Surrogate-model predictions

ML-estimated HSE06 predicts that a complex of substitutional Al on the Hf sublattice and Lu in place of one Hf atom in monoclinic HfO2 has a complex binding energy for total charge -2 of -0.01 eV.